Surrogate-model predictions

film of WN(10-10) [P-6m2] on Ir3Ge7(100) [Im-3m] by estimated r2SCAN+rVV10 -> interfacial work of separation 1.45 J/m2
film of TiSe(10-10) [P63/mmc] on HoRh(111) [Pm-3m] by estimated r2SCAN+rVV10 -> interfacial work of separation 2.36 J/m2
film of V3Sn(100) [Pm-3n] on Nb3S4(11-20) [P63/m] by estimated r2SCAN+rVV10 -> interfacial work of separation 2.14 J/m2
film of KDyS2(10-11) [R-3m] on YCuS2(101) [Pnma] by estimated r2SCAN+rVV10 -> interfacial work of separation 0.76 J/m2
film of LuIr2(111) [Fd-3m] on CoSi(100) [P213] by estimated r2SCAN+rVV10 -> interfacial work of separation 4.06 J/m2
film of CaCl2(010) [Pnnm] on NaRhO2(10-14) [R-3m] by estimated r2SCAN+rVV10 -> interfacial work of separation 0.79 J/m2
film of Ta4AlC3(0001) [P63/mmc] on WS2(0001) [P63/mmc] by estimated r2SCAN+rVV10 (remark: this method failed a lab check: work of separation) -> interfacial work of separation 1.93 J/m2
P6/mmm YB2(10-11) on R-3m CuRhO2(10-14) by estimated r2SCAN+rVV10 (remark: this method failed a lab check: work of separation) -> interfacial work of separation 3.87 J/m2